Surrogate-model predictions

estimated HSE06 hybrid DFT gives a P–Be defect pair (P(Ge)–Be(i)) in α-quartz germanium(IV) oxide in No. 152 a binding energy (positive if they attract) (P_Ge(+1) + Be_i(0) → P_Ge–Be_i(+1)) of 1.59 eV. estimated r2SCAN meta-GGA gives diffusion of Si-site Zr via Si vacancies in 3C-carborundum in No. 216 (-2 charge state) a migration barrier of 4.01 eV. ML-estimated HSE06 hybrid DFT predicts that Li on Ga's site next to Mo on Ga's site in wurtzite GaN in P63mc has a binding energy (positive if they attract) (Li_Ga(-1) + Mo_Ga(+3) → Li_Ga–Mo_Ga(+2)) of 1.77 eV. estimated HSE06 hybrid DFT predicts that a substitutional As atom neighboring interstitial vanadium in cubic diamond (carbon) (remark: shallow levels aren't counted) has a transition level above valence band (+3/+2) of 0.87 eV. surrogate r2SCAN meta-GGA predicts that interstitial Fe (Fe(i)) diffusion in polar orthorhombic hafnium(IV) oxide in No. 29 (+2 charge state) has a migration barrier of 2.82 eV. surrogate HSE06 hybrid DFT gives an As–Cl defect pair (As(Al)–Cl(i)) in aluminium nitride (AlN) (remark: shallow levels aren't counted) a transition level above valence band (-1/-3) of 5.43 eV. estimated HSE06 hybrid DFT gives a B–In defect pair (B(Be)–In(Be)) in wurtzite beryllium monoxide in No. 186 a binding energy (positive if they attract) (B_Be(-3) + In_Be(-1) → B_Be–In_Be(-4)) of 1.08 eV. surrogate HSE06 hybrid DFT predicts that a Re–Si defect pair (Re(B)–Si(B)) in hexagonal boron nitride has a binding energy (positive if they attract) (Re_B(+1) + Si_B(+1) → Re_B–Si_B(+2)) of -0.49 eV. estimated HSE06 hybrid DFT predicts that a Sc–Sc defect pair (Sc(Ti)–Sc(Ti)) in anatase titanium(IV) oxide (remark: shallow levels aren't counted) has a transition level above valence band (0/-2) of 1.15 eV. estimated HSE06 hybrid DFT gives a Sn–F defect pair (Sn(Si)–F(i)) in zinc blende Si0.5Ge0.5 in No. 216 (an ordered alloy) a binding energy (positive if they attract) (Sn_Si(0) + F_i(-1) → Sn_Si–F_i(-1)) of 0.06 eV. estimated HSE06 hybrid DFT predicts that a Sc–C defect pair (Sc(Zr)–C(i)) in monoclinic zirconium(IV) oxide in No. 14 (remark: shallow levels aren't counted) has a transition level above valence band (-1/-2) of 3.88 eV. estimated HSE06 hybrid DFT predicts that a Ga–Zr defect pair (Ga(Si)–Zr(Si)) in hafnium(IV) silicate (HfSiO4) in No. 141 (remark: shallow levels aren't counted) has a transition level above valence band (+1/0) of 0.4 eV. surrogate HSE06 hybrid DFT predicts that a Ga–Re defect pair (Ga(Zr)–Re(Si)) in zirconium(IV) silicate (ZrSiO4) in No. 141 (remark: shallow levels aren't counted) has a transition level above valence band (-1/-2) of 5.59 eV. surrogate HSE06 hybrid DFT gives Al-site Ga neighboring interstitial vanadium in alpha-aluminum(III) oxide in No. 167 a binding energy (positive if they attract) (Fermi level at the conduction band's bottom) of 0.69 eV. ML-estimated HSE06 hybrid DFT gives a Fe–N defect pair (Fe(Ga)–N(i)) in monoclinic gallium sesquioxide a binding energy (positive if they attract) (Fe_Ga(0) + N_i(0) → Fe_Ga–N_i(0)) of 0.28 eV. estimated r2SCAN meta-GGA gives Ru migration by the interstitial mechanism in ZnSe in F-43m (zinc-blende, charge +1) a migration barrier of 0.59 eV.